formula	space group	case	theory	result
KSbS2	P2/c	Sb migration by the vacancy mechanism, charge: 3, path: the easiest	ML-HSE06 on a learned potential's paths	migration barrier 0.74 eV
Co47Ga16Sb	Fmm2	-	ML-r2SCAN	estimated band gap 0.00 eV